Machine-learning estimates, not calculations

surrogate r2SCAN+rVV10 predicts that rhombohedral Sb(0001) on top of α-Ga(100) has a work of interfacial separation of 0.7 J/m².

surrogate r2SCAN+rVV10 predicts that Fm-3m Li2S(110) on Pnma Sr3SiO(100) has a work of interfacial separation of 0.6 J/m².

surrogate r2SCAN+rVV10 predicts that L10 MnPt(101) on top of cubic SrTl(100) has a work of interfacial separation of 2.1 J/m².

surrogate r2SCAN+rVV10 predicts that tetragonal TiAl(101) on top of 1T-PtTe2(0001) has a work of interfacial separation of 1.4 J/m².